Estimates only: a machine-learned model predicted what each named method would give, and no value below is a calculation or measurement. Some random noise has been added.

Density functional theory with ML-r2SCAN puts the segregation energy (best interface site versus semiconductor bulk, negative values favour pile-up) for the Bi_Ge substitutional defect at the Ge(110) face beneath a layer of YNi (relaxed from COD 2106095) (remark: an idealized interface) at about -1.37 eV.
Going by ML-r2SCAN, the dopant segregation energy (positive if the dopant prefers the semiconductor interior to every interface site) for Sn occupying one Si site at the SiGe(110) face beneath a layer of TaC (remark: an idealized interface) should be 0.40 eV.
In ML-r2SCAN, the segregation energy (energy change on moving the dopant from inside the semiconductor to its most stable interface site) associated with an extra Ta atom between lattice sites at the interface between Gd3Si5 and Ge(111) (remark: an idealized interface) is -3.2 eV.
Question: For substitutional B on the Si site at the buried interface of Er5Si3-covered Si(001) (remark: an idealized interface), what is the interface segregation energy (referenced to the dopant inside the semiconductor, negative if the best interface site attracts it) in ML-r2SCAN? Answer: -1.03 eV.
The interfacial dopant segregation energy that ML-r2SCAN assigns to interstitial N at an interface site in the Y5Si3/Ge(001) stack (remark: an idealized interface) is about -4.4 eV.
The short answer is that the ML-r2SCAN segregation energy (minimum dopant energy over interface sites minus its energy within the semiconductor) for the Ge_Si substitutional defect at the junction of amorphous Sc0.9Al0.1O1.5 and Si(001) (remark: an idealized interface; a learned potential made the glass) is 0.0 eV.
The short answer is that the ML-r2SCAN interfacial segregation energy for a substitutional N atom at the plane of contact between Ta5B6 and Si(110) (remark: an idealized interface) is about -1.95 eV.
Estimated segregation energy (energy change on moving the dopant from inside the semiconductor to its most stable interface site) for a single Be atom replacing Si at the interface between Cr3Ge (A15) and SiGe(001) (remark: an idealized interface) (ML-r2SCAN): -0.9 eV.
Our ML-r2SCAN estimate of the segregation energy (final minus initial energy as the dopant leaves the semiconductor interior for the best interface site) for an extra W atom between lattice sites at the interface of Ge(111) with an overlayer of MoSi2 (MoSi2 type) (remark: an idealized interface) is about -3.4 eV.
The bulk-to-interface segregation energy for the Ti interstitial at the Ge(001) face beneath a layer of Au (remark: an idealized interface), according to ML-r2SCAN, is about -3.4 eV.
For an interstitial Fe atom at the interface that SiGe(001) forms with Au (remark: an idealized interface), the ML-r2SCAN bulk-to-interface transfer energy (dopant energy at the best interface site minus that in the semiconductor) is -0.9 eV.
Estimated solute segregation energy (energy with the dopant at its preferred interface site less that with it in the semiconductor) for the H_i defect at the buried interface of Ni2Ge (Co2Si type)-covered Ge(110) (remark: an idealized interface) (ML-r2SCAN): about -1.3 eV.
In ML-r2SCAN, the energy of segregation (dopant at the optimal interface site minus dopant in the semiconductor) associated with Pd at an interstitial site at the buried interface of Cr3Si (A15)-covered Si(110) (remark: an idealized interface) is -2.0 eV.
Modelling interstitial Fe at the interface of Si(110) with an overlayer of IrGa (remark: an idealized interface) with ML-r2SCAN, one finds that the interface segregation energy (referenced to the dopant inside the semiconductor, negative if the best interface site attracts it) is -2.2 eV.
Estimated bulk-to-interface segregation energy for an interface between YGa6 and SiGe(110) containing Co at an interstitial site (remark: an idealized interface) (ML-r2SCAN): -1.9 eV.
The segregation energy (minimum dopant energy over interface sites minus its energy within the semiconductor) for the Ge-on-Si substitution at the plane of contact between Sb and Si(110) (remark: an idealized interface), according to ML-r2SCAN, is about 0.11 eV.
